ML estimates for known or invented materials (not first-principles results):

At the ML-r2SCAN with HSE06 band edges level, titanium substituting for potassium in K1 Lu1 O7 P2 [P2<sub>1</sub>/c] (remark: further charges may be stable) shows a donor level (+/0) above E<sub>v</sub> of 4.51 eV.
At the ML-HSE06 level, a germanium vacancy in Ba2 Ge1 N4 Si1 [I-4] (remark: further charges may be stable) shows a donor level (+/0) above E<sub>v</sub> of 1.90 eV.